Rough figures, taken from calculations and perturbed at random

Task: estimate the approximate HSE06 result for a single Si interstitial immediately neighbouring Ge on the Si sublattice in Si-I.
Answer: ε(+2/0) − E_V 0.77 eV

Task: estimate the approximate HSE06 result for one N atom in place of a host O atom as a nearest neighbour of a single Al atom replacing Hf in HfO2 (Pca21).
Answer: energy of the +3/+1 transition above the valence band top 1.96 eV

Q: What does approximate HSE06 give for the Mg_Al-Mg_Al pair in α-Al2O3 (remark: the host may rearrange around Mg_Al–Mg_Al(+2))?
A: The +2/+1 level, VBM-referenced is -0.01 eV.

Task: estimate the approximate HSE06 result for the Ca_Y-H_i complex in C-type Y2O3.
Answer: transition level above valence band (0/-2) 3.44 eV